{"formula": "In0.0625Al0.4375Ga0.5Sb/GaSb heterostructure, strained to InAs (001)", "xc": "ML-HSE06 + SOC", "remark": "this method failed a lab check", "conduction-band offset (GaSb minus In0.0625Al0.4375Ga0.5Sb) [eV]": -0.33}
{"formula": "ordered CaLi2Sn1.5Ge0.5Cl8", "sg": "P1", "xc": "ML-HSE06 hybrid DFT", "predicted energy band gap [eV]": 4.26}
{"formula": "GaAsSb (Sb content 50%)/InAlAs (In content 81.25%) heterostructure, strained to AlAs0.25Sb0.75 (001)", "xc": "ML-HSE06 + SOC", "remark": "this method failed a lab check", "valence-band offset (GaAs0.5Sb0.5 minus In0.8125Al0.1875As) [eV]": 0.52}
{"formula": "Pd4Zr3Ge3", "sg": "I-4m2", "xc": "ML-r2SCAN meta-GGA", "formation energy per atom [eV atom⁻¹]": -0.80}
{"formula": "Si0.625Ge0.34375Sn0.03125/Al0.125Ga0.875P0.8125Sb0.1875 heterostructure, strained to Si0.25Ge0.75 (001)", "xc": "ML-HSE06 + SOC", "remark": "this method failed a lab check", "conduction-band offset (Al0.125Ga0.875P0.8125Sb0.1875 minus Si0.625Ge0.34375Sn0.03125) [eV]": 0.37}
{"formula": "GaBaSi", "sg": "P-6m2", "xc": "ML-r2SCAN meta-GGA", "formation energy per atom [eV atom⁻¹]": -0.59}
{"formula": "crystalline Ti3CrC4 on amorphous ZrO2 with 2 O/nm² between them", "xc": "ML-r2SCAN meta-GGA", "remark": "a learned potential made the glass; this method failed a lab check", "effective metal work function [eV]": 3.71}
{"formula": "BeMg3Se4", "sg": "P-43m", "case": "one magnesium and one beryllium atom with their lattice sites swapped, charge: 0", "xc": "ML-r2SCAN+rVV10", "energy cost of swapping two nearby atoms [eV]": -0.18}